Estimates, from a fitted model

In Mn$_{2.41}$Al$_{0.324}$Ga$_{0.036}$O$_{4}$ (Fd$\bar{3}$m, No. 227) the ML-estimated in-plane lattice constant is 8.4 angstroms at room temperature.